Surrogate-model predictions

crystal & theory & remark & interfacial work of separation [J/m²] \\
\hline
PaN(100)/BaTe(100) interface & surrogate r2SCAN+rVV10 & this method failed a lab check: work of separation & 0.79 \\
LaGa2(0001)/Hf2S(0001) interface & surrogate r2SCAN+rVV10 & - & 3.19 \\
Pb2OClF(010)/NdScO3(101) interface & surrogate r2SCAN+rVV10 & - & 0.88 \\
FePt(001)/In(110) interface & surrogate r2SCAN+rVV10 & - & 2.93 \\